About these data: all values are estimated by a machine-learned model of the named method and are neither calculated nor measured. Some random noise has been added.

For the relaxed adhesion energy (work per area to split the interface, minimized over which surface keeps the impurity) of CoAl(110) on ε-TaN-type TaN(11-20) with F at 3/4 monolayer coverage trapped beneath the film (remark: this method has passed no lab check, and failed one on pairs that react), ML-estimated r2SCAN+rVV10 yields 0.5 J/m2.
For reference, the ML-estimated r2SCAN relaxed adhesion energy (work per area to split the interface, minimized over which surface keeps the impurity) for the Au(001)/rutile-type GeO2(100) interface with H at 2.6 atoms per nm² (remark: not checked against measurements) is 0.1 J/m2.
The separation energy per unit area (after relaxation, impurity kept on the side that minimizes the energy) that ML-estimated r2SCAN+rVV10 assigns to the CuAu(101)/Ru-ended caesium chloride-type RuSi(111) junction incorporating an amount of Ti equivalent to 0.19 ML (remark: this method has passed no lab check, and failed one on pairs that react) is 2.9 J/m2.
In the case of Pb(001) in contact with tugarinovite-type WO2(111) across an interface containing H at 1.67 monolayer coverage (remark: this method has passed no lab check, and failed one on pairs that react), the relaxed film-substrate work of separation from ML-estimated r2SCAN+rVV10 is 0.3 J/m².
Property: relaxed work of separation; system: Tl(0001) on LiTaO3(10-10) (lithium niobate structure) with 12.1 atoms of Cl per square nanometre where the two meet (remark: this method failed a lab check: a work of adhesion's change between two substrates); ML-estimated r2SCAN+rVV10 value: 0.2 J/m².
At the ML-estimated r2SCAN level, the work of separation for Ag(111) on PtCoO2(01-12) (delafossite structure) with Cr at a coverage of 0.75 ML where the two meet (remark: not checked against measurements) is about 1.84 J/m².
For the La(001)/wurtzite-type GaN(11-20) interface after the addition of B at a dose of 7.9e14 cm^-2 (remark: not checked against measurements), ML-estimated r2SCAN gives the relaxed separation work as 1.88 J/m².
For the Al(111)/tugarinovite-type MoO2(010) interface after the addition of O at a coverage of 1.38 ML (remark: not checked against measurements), the relaxed separation work (lower of the values for leaving the impurity on the film or on the substrate) expected from ML-estimated r2SCAN is 2.3 J/m².
For the interface between Nb(110) and TiAl-ended antiperovskite-type Ti3AlN(111) containing 4.0 atoms/nm² of H (remark: not checked against measurements), the relaxed work of separation (cost per unit area of detaching the film, with the impurity on the more favourable face) expected from ML-estimated r2SCAN is about 3.6 J/m².
